Machine-learning estimates, not calculations

When Sn on Al's site next to Zr on Al's site in alpha-Al2O3 (space group R-3c) is calculated with ML-predicted HSE06, the binding energy Eb ((Sn_Al–Zr_Al)′ from Sn_Al′ + Zr_Al^{×}, positive if bound) is 1.14 eV.
When the B_Al–Li_i complex in AlN is calculated with ML-estimated HSE06, the binding energy Eb ((B_Al–Li_i)′ from B_Al^{×} + Li_i′, positive if bound) is 1.14 eV.
When the As_O–Li_Ge complex in hexagonal GeO2 is calculated with surrogate HSE06, the binding energy Eb ((As_O–Li_Ge)′′ from As_O^{×} + Li_Ge′′, positive if bound) is 3.05 eV.
When the Al_Ga–Cd_Ga complex in GaP is calculated with surrogate HSE06, the binding energy Eb ((Al_Ga–Cd_Ga)′ from Al_Ga^{×} + Cd_Ga′, positive if bound) is 0.04 eV.
When the V_Hf–N_i complex in baddeleyite-type HfO2 is calculated with surrogate HSE06, the binding energy Eb ((V_Hf–N_i)′′′′′′′ from V_Hf′′′′ + N_i′′′, positive if bound) is -1.14 eV.
We ran ML-predicted HSE06 on the N_O–Re_Si complex in α-quartz SiO2 (space group #154) and found that its binding energy Eb (Fermi energy at the valence band edge, positive if bound) is -0.27 eV.
We ran surrogate HSE06 on the Hf_Zr–P_Zr complex in monoclinic ZrO2 (space group #14) and found that its binding energy Eb (Fermi energy at mid-gap, positive if bound) is 0.05 eV.
We ran ML-HSE06 on the Be_Si–Hf_i complex in zircon-type HfSiO4 and found that its binding energy Eb ((Be_Si–Hf_i)^{••} from Be_Si′′ + Hf_i^{••••}, positive if bound) is 4.62 eV.